These calculated values have been blurred a little, so none is exact

| formula | space group | case | theory | remark | result |
|---|---|---|---|---|---|
| BN | F-43m | C on N's site next to Mg on B's site | approximate HSE06 | - | thermodynamic charge transition level (+1/0) from the valence band 0.01 eV |
| monoclinic HfO2 | - | Y_Hf-H_i complex | approximate HSE06 | - | thermodynamic 0/-2 level above the valence band 4.5 eV |
| wurtzite GaN | P63mc | Mg substituting for Ga directly beside Ca occupying one Ga site | approximate HSE06 | - | thermodynamic charge transition level (-1/-2) from the valence band 0.7 eV |
| rhombohedral perovskite LaAlO3 | - | Hf_Al substitution beside Hf at an Al site | approximate HSE06 | the host may rearrange around Hf_Al–Hf_Al(0) | +2/0 charge-state transition energy above the VBM 4.46 eV |
| wurtzite BeO | - | Li_Be-V_Be pair | approximate HSE06 | Li_Be–v_Be can rearrange into a lower defect | -2/-3 level, VBM-referenced 3.08 eV |
| Hf0.5Zr0.5O2 in hafnia's polar orthorhombic form, with Hf and Zr in alternate (001) planes | - | nearest-neighbor pair of a Si atom occupying a Hf site and substitutional Sc on the Hf sublattice | approximate HSE06 | - | ε(0/-1) referenced to the valence band edge 0.86 eV |
| 4H-SiC | - | vacancy on the Si site next to an O interstitial | approximate HSE06 | v_Si–O_i(0) can rearrange into a lower defect; v_Si–O_i can rearrange into a lower defect | transition level above valence band (0/-1) 2.25 eV |
| c-BAs | - | substitutional C on the As sublattice next to C substituting for As | approximate HSE06 | - | ε(0/-2) − E_V 0.65 eV |
| β-Si3N4 | - | Mg on the Si sublattice directly beside Ti on the Si sublattice | approximate HSE06 | the host may rearrange around Mg_Si–Ti_Si(+1) | E(+1/0) − E_VBM 0.52 eV |
| α-CaF2 | - | O at a site normally held by F and the F monovacancy on neighbouring sites | approximate HSE06 | - | transition level for 0/-1 relative to the VBM 8.04 eV |
| α-quartz SiO2 | - | As_Si-N_O complex | approximate HSE06 | - | ε(+1/0) above the valence band maximum 1.88 eV |
| w-AlN | - | Mg atom occupying an Al site next to interstitial H | approximate HSE06 | - | transition level for +1/0 relative to the VBM -0.19 eV |
| SiGe, ordered as zinc blende (the real alloy is random) | - | vacancy of Si next to interstitial H | approximate HSE06 | - | -2/-3 charge-state transition energy above the VBM 0.91 eV |
| sinoite (Si2N2O) | - | C_N-N_O pair | approximate HSE06 | - | +1/0 thermodynamic level (from VBM) 0.93 eV |
| cubic AlAs | - | single As vacancy in the first coordination shell of Si at a site normally held by Al | approximate HSE06 | Si_Al–v_As(-2) can rearrange into a lower defect; Si_Al–v_As can rearrange into a lower defect; at or just beyond a band edge in HSE06 | transition level above valence band (-1/-2) 2.35 eV |
| alpha-Al2O3 | R-3c | substitutional Y on the Al site paired with the C-on-O substitution at nearest-neighbour distance | approximate HSE06 | C_O–Y_Al(+6) may not be converged; C_O–Y_Al(+4) may not be converged; the host may rearrange around C_O–Y_Al(+4); the host may rearrange around C_O–Y_Al(+6) | transition level for +6/+4 relative to the VBM 0.64 eV |
| rutile GeO2 | P42/mnm | Al at a Ge site | approximate HSE06 | - | ε(0/-1) − E_V 0.08 eV |
| wurtzite ZnO | - | substitutional S on the O site as a nearest neighbour of Cu at a site normally held by Zn | approximate HSE06 | Cu_Zn–S_O can rearrange into a lower defect | ε(+2/+1) referenced to the valence band edge -0.14 eV |
| anatase TiO2 | - | complex of an Y atom occupying a Ti site and Y substituting for Ti | approximate HSE06 | - | ε(-1/-2) referenced to the valence band edge 1.18 eV |
| bixbyite In2O3 | - | nearest-neighbor pair of a Mo atom occupying an In site and a Ga_In substitution | approximate HSE06 | - | +3/+2 charge-state transition energy above the VBM 1.36 eV |
| monoclinic ZrO2 | - | Ca_Zr substitution paired with substitutional lanthanum on the zirconium sublattice | approximate HSE06 | the host may rearrange around Ca_Zr–La_Zr(+2); the host may rearrange around Ca_Zr–La_Zr(0) | thermodynamic +2/0 level above the valence band 0.24 eV |
| zinc-blende ZnS | - | substitutional Al on the Zn site with the Al-on-Zn substitution as its nearest neighbour | approximate HSE06 | - | E(+2/0) − E_VBM 3.5 eV |
| β-Ga2O3 | - | Zn on Ga's site next to a vacancy of Ga | approximate HSE06 | Zn_Ga–v_Ga(-3) may not be converged; Zn_Ga–v_Ga can rearrange into a lower defect | E(0/-3) − E_VBM 2.05 eV |
| diamond cubic Si | Fd-3m | Zn on Si's site next to interstitial F | approximate HSE06 | - | thermodynamic +1/0 level above the valence band -0.03 eV |
| A-type La2O3 | - | vacancy on the La sublattice immediately neighbouring a single Al atom replacing La | approximate HSE06 | the host may rearrange around Al_La–v_La(-1); Al_La–v_La can rearrange into a lower defect | transition level above valence band (-1/-3) 1.25 eV |
| tetragonal SrTiO3 | - | F substituting for O next to Mg at a site normally held by Ti | approximate HSE06 | sensitive to the host's soft mode; the perfect host can distort, which the reference lacks; the host may rearrange around F_O–Mg_Ti(+1) | ε(+1/-1) above the valence band maximum 0.11 eV |
| C-type Sc2O3 | - | Mg on Sc's site next to interstitial H | approximate HSE06 | - | location of ε(0/-2) above the valence band edge 4.7 eV |
| C | Fd-3m | C monovacancy immediately neighbouring the N_C substitutional defect | approximate HSE06 | - | ε(-1/-2) referenced to the valence band edge 4.69 eV |
| zinc-blende InP | - | gallium replacing a phosphorus atom | approximate HSE06 | - | transition level above valence band (-1/-2) 1.44 eV |
| InGaZnO4 | P2/m | Li at a site normally held by Zn in the first coordination shell of substitutional Li on the Zn site, an ordered alloy | approximate HSE06 | the host may rearrange around Li_Zn–Li_Zn(+1); a lower state of Li_Zn–Li_Zn(+1) may be missing; the host may rearrange around Li_Zn–Li_Zn(0) | transition level above valence band (+1/0) 0.17 eV |